# Neural-network predictions

the Ag/GaN (000-1) interface was studied in ML-r²SCAN, where its specific interfacial energy equals 1.67 J m⁻².
Within ML-r2SCAN+rVV10, C₁₀H₁₄N₄S₂ (space group P2₁/c, no. 14) is found to have a formation enthalpy of -0.05 eV/atom.
Ag₃Sb₂ (space group P-42₁m, no. 113) was studied in ML-r²SCAN, where its bulk elastic modulus equals 68 GPa.
Al (111) in contact with LaScO₃ (100) was studied in ML-r2SCAN+rVV10 with HSE06 band edges, where its n-type SBH equals 1.70 eV.
amorphous Sn₁₆.₆Si₁₀.₄In₇.₆O₆₅.₄ was studied in ML-r2SCAN with HSE06's shift (remark: a learned potential made the glass; this method failed a lab check), where its estimated Tauc optical gap equals 2.94 eV.
Within ML-r²SCAN, In₅GeBi (space group P4/mmm, no. 123) is found to have a bare plasma frequency ω_pl of 7.09 eV.
Within ML-r2SCAN, quasi-harmonic to first order, RuPd₄Pt₅ (space group P4/mmm, no. 123) is found to have an average linear CTE at room temperature (r2SCAN) of 10.3 10⁻⁶/K.
Within ML-r²SCAN, Ba2InTaS6 (space group P21/c) is found to have an estimated band gap E_g of 1.23 eV.
A vacancy on the O sublattice in strontium molybdate(VI) (SrMoO₄) (space group P2₁/c, no. 14) was studied in ML-DD-RSH-CAM (remark: further charges may be stable), where its transition level ε(+/0) measured from the VBM equals 5.55 eV.
Al₀.₅Ga₀.₅As₀.₃₁₂₅P₀.₆₈₇₅/GaAs₀.₁₂₅P₀.₈₇₅, strained to GaSb (001) was studied in ML-HSE06 + SOC (remark: this method failed a lab check), where its electron barrier from Al₀.₅Ga₀.₅As₀.₃₁₂₅P₀.₆₈₇₅ into GaAs₀.₁₂₅P₀.₈₇₅ equals -0.17 eV.
MgRh₄P₆ (space group C2/c, no. 15) was studied in ML-r²SCAN, where its estimated band gap E_g equals 0.00 eV.
Within ML-r2SCAN+rVV10, C₁₂H₂₄AgI₃S₆ (space group C2/m, no. 12) is found to have a modulus of rigidity (G) of 5.1 GPa.
LiI·2H2O (space group P-1) was studied in ML-r2SCAN+rVV10, where its estimated band gap E_g equals 4.60 eV.
Within ML-r²SCAN, Tb6Zr6N11 (space group P-31m) is found to have an average linear thermal expansion coefficient at room temperature of 7.1 10⁻⁶/K.
Within ML-r2SCAN+rVV10, the (10-11) facet of NaLiAc₂O₂Te₂ (space group P3, no. 143) (from the bulk band edges) is found to have a valence band maximum below the vacuum level of 4.42 eV.
Within ML-r²SCAN, Be in Ti at 600 K is found to have a segregation free energy at grain boundaries (ΔF_seg) of -0.38 eV.